Neural-network predictions for known or invented materials (not first-principles results).

ML-r²SCAN0 run on SrMgO2 (P3121) finished: static k value = 10.1
ML-r²SCANh run on Pb(TeO3)2 (P21/c) finished: static k value = 13.7
ML-r²SCANh run on K3RbPu2U2Se3O9 (P-1) finished: static k value = 12.5
ML-r²SCAN+rVV10 run on CaAc2Si2O8 (Cmcm) finished: static k value = 14.5